Approximate values from a learned model (not calculations).

## Ca1 H5 La1 (P4/mmm)
ML-DFT-r2SCAN results
energy of formation: -0.61 eV per atom

## InxGa1−xAs (x = 0.5)/In0.6875Al0.3125As0.625P0.375 on GaP(001)
ML-HSE06 + spin-orbit coupling results
remark: this method failed a lab check
hole barrier from the first layer into the second: 0.32 eV

## Ti5Sn3 (I4/mcm), Ti migration by the vacancy mechanism, path: the easiest
ML-r²SCAN on a learned potential's paths results
migration barrier: 0.89 eV

## fcc Ag, dilute Sn impurity
ML-DFT-r2SCAN results
heat of solution from its element: 0.04 eV

## largely disordered BaW on amorphous HfO2
ML-DFT-r2SCAN results
remark: a learned potential made the glass; this method failed a lab check
effective work function: 3.28 eV

## Ag8 As1 Mn6 Pd1 Te17 (P2_13)
ML-r²SCAN+rVV10 results
energy of formation: -0.23 eV per atom

## amorphous germanium-antimony-selenium (17 at.% Ge, 36 at.% Sb and 47 at.% Se)
ML-DFT-r2SCAN results
remark: a learned potential made the glass
static dielectric constant: 24.5

## Ge1 Ni1 Pt1 (P-62m), (11-20) surface plane
ML-RPBE results
adsorption energy of CO by RPBE: -1.49 eV

## amorphous Al78Si16Y6 oxynitride with 46% N
ML-r²SCAN with HSE06's shift results
remark: a learned potential made the glass; this method failed a lab check
estimated Tauc gap: 4.57 eV

## Pr2TiNb4Pb2O17 (P-31m)
ML-r²SCAN, without spin-orbit coupling, over all directions results
mean electron mass: 2.60 electron masses

## Ag1 Ir1 Sc2 (Fm-3m)
ML-r²SCAN+rVV10 results
estimated band gap: 0.00 eV

## rhombohedral Ba3V2O8(01-12)/cubic PbS(100) interface
ML-r²SCAN+rVV10 with HSE06 band edges results
valence offset (film less substrate): -3.33 eV